Cs$_2$CoFeC$_6$N$_6$ [Fm-3m, No. 225] was studied in ML-DFT (r2SCAN), where its Poisson's ratio σ equals 0.376.
MgRh$_4$Ti$_3$ [R-3m, No. 166] was studied in ML-DFT (r2SCAN), where its Poisson's ratio σ equals 0.404.
Cu$_3$In$_2$Si [P6$_3$/mmc, No. 194] was studied in ML-DFT (r2SCAN), where its Poisson's ratio σ equals 0.324.
Ca$_3$SbP [Pmmn, No. 59] was studied in ML-r2SCAN+rVV10, where its Poisson's ratio σ equals 0.234.
CrLiSiO$_4$ [P4$_1$22, No. 91] was studied in ML-r2SCAN+U, where its Poisson's ratio σ equals 0.245.
Cu$_3$Mg$_2$B [R-3m, No. 166] was studied in ML-DFT (r2SCAN), where its Poisson's ratio σ equals 0.259.
MnBa$_2$Se$_3$ [Cmcm, No. 63] was studied in ML-r2SCAN+rVV10, where its Poisson's ratio σ equals 0.287.
Within ML-r2SCAN+rVV10, C$_4$H$_4$BrN$_2$O$_3$K [P2$_1$/c, No. 14] is found to have a Poisson's ratio σ of 0.304.